A machine-learned model estimated all of the following values to approximate the stated functional; they are not calculations or measurements. Some random noise has been added.

Result for the N_O substitutional defect with a single Pt interstitial as its nearest neighbour in cuprite Cu2O (remark: all defects neutral), estimated HSE06 level, pair binding energy: 2.00 eV.
The estimated HSE06 value of the binding energy (neutral pair relative to its separate neutral parts, positive if bound) for the first-neighbour pair formed by Ga at a site normally held by Zn and Al on the Zn sublattice in zinc-blende ZnS is 0.8 eV.
With the estimated HSE06 functional, the pair stabilization energy (energy saved by combining two neutral defects into a neutral complex) for a defect pair in BN (F-43m) with one Ta atom in an interstitial position next to a single Au interstitial works out to 3.3 eV.
Estimated HSE06 neutral-state binding energy for the nearest-neighbour configuration of Ru at a site normally held by Ga and the Pd_Ga substitutional defect in GaN (P63mc): about 1.3 eV.
With exchange and correlation described by estimated HSE06, the defect-pair binding energy (all species neutral, positive for attraction) for the nearest-neighbour configuration of Br at a site normally held by P and W at an interstitial site in GaP (F-43m) is about -0.13 eV.
The pair binding strength (energy by which the neutral pair lies below its separate neutral constituents) that estimated HSE06 assigns to bixbyite Sc2O3 containing the Co_i defect and Mg at a site normally held by Sc as nearest neighbours is 4.8 eV.
The estimated HSE06 pair binding strength (energy by which the neutral pair lies below its separate neutral constituents) for the 1NN complex of Br on the O sublattice with the Ta_i defect in θ-Al2O3 is -1.2 eV.
As for Co occupying one Ti site next to the Bi-on-O substitution in SrTiO3, the pair binding energy (neutral charge states, negative if unbound) with estimated HSE06 comes out at about 2.01 eV.
Within the estimated HSE06 approximation, the complex binding energy (sum of the two neutral formation energies minus that of the neutral pair) for the first-neighbour pair formed by substitutional Al on the Ga site and Se at a site normally held by As in InGaAs2 (P-4m2) takes the value 0.7 eV.
Note on F substituting for As and one N atom in place of a host As atom side by side in zinc-blende BAs (remark: all defects neutral): defect-defect binding energy with estimated HSE06 is about 1.30 eV.
